ML estimates for materials that may not exist (not simulated directly)

ML-r2SCAN+rVV10 run on amorphous 50.4Al₂O₃–25.6HfO₂–24.1TiO₂ (mol%) (remark: a learned potential made the glass) finished: mean cation coordination number = 5.12
ML-DFT-r2SCAN run on Mg₈Al₂W (C2/m) finished: reflectance at 550 nm = 69.7 %
ML-r2SCAN with spin–orbit coupling run on Cs₂Na₃In₅W₁₀O₄₀ (P1) finished: r²SCAN energy gap with spin-orbit interaction = 4.04 eV
ML-r2SCAN+U run on V₂(NbO₄)₃ (P1̄) finished: F_vib(600 K) = -36 meV atom⁻¹